Predictions of a model fitted to DFT for real and hypothetical materials (not first-principles results).

- In2Te3 (I41md), Mg on In's site: ML-r²SCAN+rVV10 with HSE06 band edges (remark: further charges may be stable) E(0/1-) - E_VBM 0.29 eV
- SrCuYSe2S (Cmcm), Zr substitutional on Y (Zr_Y): ML-r²SCAN with HSE06 band edges (remark: further charges may be stable) E(0/1-) - E_VBM 2.06 eV
- kesterite Ag2ZnSiSe4, Ag-on-Zn antisite (Ag_Zn): ML-r²SCAN+rVV10 with HSE06 band edges (remark: further charges may be stable) E(0/1-) - E_VBM 0.44 eV
- Bi2TeS2 (P2_1/c), Si substitutional on S (Si_S): ML-r²SCAN+rVV10 with HSE06 band edges (remark: further charges may be stable) E(0/1-) - E_VBM 0.83 eV
- Sn3N4 (tin nitride) (Fd-3m), Ge substitutional on N (Ge_N): ML-hybrid DFT (HSE06) (remark: further charges may be stable) E(0/1-) - E_VBM 1.69 eV
- Hf2(CN2)N2 (P-3m1), Al substitutional on Hf (Al_Hf): ML-hybrid DFT (HSE06) (remark: further charges may be stable) E(0/1-) - E_VBM 0.29 eV
- ZnInAsSe (R3m), Sb substitutional on In (Sb_In): ML-r²SCAN with HSE06 band edges (remark: further charges may be stable) E(0/1-) - E_VBM 1.41 eV
- BaZr5O11 (barium zirconium oxide) (P2_1/c), Si substitutional on Ba (Si_Ba): ML-r²SCAN with HSE06 band edges (remark: further charges may be stable) E(0/1-) - E_VBM 4.69 eV
- ZnGeO3 (R-3), Ce substitutional on Zn (Ce_Zn): ML-DD-RSH-CAM (remark: further charges may be stable) E(0/1-) - E_VBM 5.98 eV
- NaSr2Ge3O8(OH) (P-1), H vacancy defect (Vac_H): ML-r²SCAN with HSE06 band edges (remark: further charges may be stable) E(0/1-) - E_VBM 1.91 eV
- La2Cu2O2TeS (P4mm), As on S's site: ML-r²SCAN with HSE06 band edges (remark: further charges may be stable) E(0/1-) - E_VBM 0.39 eV
- ZnGa4As4S (R3m), Mg on Ga's site: ML-hybrid DFT (HSE06) (remark: further charges may be stable) E(0/1-) - E_VBM 0.03 eV
- Ba2ZrO4 (barium zirconium oxide) (I4/mmm), Al substitutional on Zr (Al_Zr): ML-hybrid DFT (HSE06) (remark: further charges may be stable) E(0/1-) - E_VBM 0.82 eV
- CaMgSi (calcium magnesium silicide) (Pnma), Ca vacancy defect (Vac_Ca): ML-hybrid DFT (HSE06) (remark: further charges may be stable) E(0/1-) - E_VBM 0.00 eV
- Ag6NbVTe8 (silver niobium vanadium telluride) (P-42m), Nb vacancy defect (Va_Nb): ML-r²SCAN+rVV10 with HSE06 band edges (remark: further charges may be stable) E(0/1-) - E_VBM 0.55 eV
- BaAg2MgNb2O8 (P-3), O vacancy: ML-hybrid DFT (HSE06) (remark: further charges may be stable) E(0/1-) - E_VBM 3.80 eV
- KTlHg2F8 (P2/m), Tl on F's site: ML-r²SCAN with HSE06 band edges (remark: further charges may be stable) E(0/1-) - E_VBM 3.19 eV
- CuCdGaS3 (copper cadmium gallium sulfide) (Cm), Nd substitutional on Cd (Nd_Cd): ML-r²SCAN with HSE06 band edges (remark: further charges may be stable; 4f levels left out) E(0/1-) - E_VBM 1.55 eV
- HgGaSeS (I2_12_12_1), Mg substitutional on Ga (Mg_Ga): ML-r²SCAN with HSE06 band edges (remark: further charges may be stable) E(0/1-) - E_VBM 0.12 eV
- LiTaF6 (lithium tantalum fluoride) (R-3), S substitutional on F (S_F): ML-r²SCAN with HSE06 band edges (remark: further charges may be stable) E(0/1-) - E_VBM 5.73 eV
- SiC (P6_3mc), H substitutional on Si (H_Si): ML-hybrid DFT (HSE06) (remark: further charges may be stable) E(0/1-) - E_VBM 1.93 eV
- ScF3 (scandium fluoride) (P6_3/m), interstitial F (F_i): ML-r²SCAN with HSE06 band edges (remark: further charges may be stable) E(0/1-) - E_VBM 3.22 eV
- Mg3Zn2HgGe6P12 (P1), P vacancy defect (Vac_P): ML-DD-RSH-CAM (remark: further charges may be stable) E(0/1-) - E_VBM 0.92 eV
- SrMgF4 (strontium magnesium fluoride) (Cmc2_1), Sc substitutional on Mg (Sc_Mg): ML-r²SCAN with HSE06 band edges (remark: further charges may be stable) E(0/1-) - E_VBM 8.63 eV
- HoTaO4 (C2/c), Co on Ta's site: ML-r²SCAN with HSE06 band edges (remark: further charges may be stable; 4f levels left out) E(0/1-) - E_VBM 1.37 eV
- ZnZrTa2O8 (zinc zirconium tantalum oxide) (P2), Ta-on-Zr antisite (Ta_Zr): ML-DD-RSH-CAM (remark: further charges may be stable) E(0/1-) - E_VBM 5.72 eV
- BeGeP2 (I-42d), Ag on Ge's site: ML-hybrid DFT (HSE06) (remark: further charges may be stable) E(0/1-) - E_VBM 0.54 eV
- InSbS3 (Pnma), Nb substitutional on In (Nb_In): ML-r²SCAN+rVV10 with HSE06 band edges (remark: further charges may be stable) E(0/1-) - E_VBM 1.89 eV
- CaAu2O4 (calcium gold oxide) (I4_1/a), N substitutional on O (N_O): ML-hybrid DFT (HSE06) (remark: further charges may be stable) E(0/1-) - E_VBM 2.58 eV
- Y2Si2O7 (P2_1/c), C substitutional on O (C_O): ML-r²SCAN with HSE06 band edges (remark: further charges may be stable) E(0/1-) - E_VBM 3.72 eV
- Ba2Hf7O16 (barium hafnium oxide) (R-3), Ba-on-Hf antisite (Ba_Hf): ML-r²SCAN with HSE06 band edges (remark: further charges may be stable) E(0/1-) - E_VBM 1.13 eV
- Si5O(PO4)6 (R-3), B substitutional on Si (B_Si): ML-r²SCAN with HSE06 band edges (remark: further charges may be stable) E(0/1-) - E_VBM 2.04 eV